Machine-learning estimates, not calculations

crystal, space group, case, functional, remark, result
monoclinic ZrO2, -, In on Zr's site next to Na on Zr's site, ML-predicted HSE06, shallow levels aren't counted, "-1/-2 level, VBM-referenced 1.11 eV"
HfZrO4, Pc, "Sr on Hf's site next to a vacancy of Hf, an ordered alloy", surrogate HSE06, shallow levels aren't counted, ε(-2/-4) above the valence band maximum 2.05 eV
cubic CdTe, -, Sb_Cd substitution beside I replacing a Te atom, estimated HSE06, shallow levels aren't counted, "+2/0 level, VBM-referenced 1.41 eV"
3C-SiC, -, As replacing a Si atom next to Lu in place of one C atom, ML-estimated HSE06, shallow levels aren't counted, position of the +3/+2 level above the VBM 0.18 eV
diamond cubic Si, Fd-3m, nearest-neighbour configuration of Al on the Si sublattice and one Pd atom in place of a host Si atom, surrogate HSE06, shallow levels aren't counted, position of the +1/0 level above the VBM 0.38 eV
monoclinic HfO2, P21/c, extra N atom between lattice sites and Te at a site normally held by O on neighbouring sites, ML-predicted HSE06, shallow levels aren't counted, ε(+6/+5) above the valence band maximum 0.67 eV
periclase (MgO), -, Ni occupying one Mg site paired with substitutional Al on the Mg site at nearest-neighbour distance, ML-predicted HSE06, shallow levels aren't counted, position of the 0/-1 level above the VBM 5.73 eV
wurtzite GaN, -, P substituting for Ga and substitutional La on the Ga site side by side, surrogate HSE06, shallow levels aren't counted, transition level above valence band (+2/0) 2.89 eV